According to ML-r2SCAN, the HfBa–a-HfO2 interface (remark: a learned potential made the glass) has a work of separation W_sep without relaxation of 2.41 J m⁻².

According to ML-r2SCAN, the crystalline Nb3AuN4–a-ZrO2 interface (remark: a learned potential made the glass) has a work of separation W_sep without relaxation of 1.98 J m⁻².

At the ML-r2SCAN level, the crystalline Hf3Ti–a-HfSiO4 interface (remark: a learned potential made the glass) shows a work of separation W_sep without relaxation of 3.31 J m⁻².

At the ML-r2SCAN level, the crystalline TiTaN2–a-ZrO2 interface, with 7 interfacial O atoms per nm² (remark: a learned potential made the glass) shows a work of separation W_sep without relaxation of 4.81 J m⁻².

At the ML-r2SCAN level, Si3Zr on amorphous Al2O3 with 7 O/nm² between them (remark: a learned potential made the glass) shows a work of separation W_sep without relaxation of 2.23 J m⁻².

At the ML-r2SCAN level, the W3Nb–a-ZrO2 interface (remark: a learned potential made the glass) shows a work of separation W_sep without relaxation of 3.28 J m⁻².

According to ML-r2SCAN, crystalline Nb3Co on amorphous HfO2 with 4.5 O/nm² between them (remark: a learned potential made the glass) has a work of separation W_sep without relaxation of 3.23 J m⁻².

At the ML-r2SCAN level, the largely disordered Y3Ru–a-HfO2 interface, with 2 interfacial O atoms per nm² (remark: a learned potential made the glass) shows a work of separation W_sep without relaxation of 4.09 J m⁻².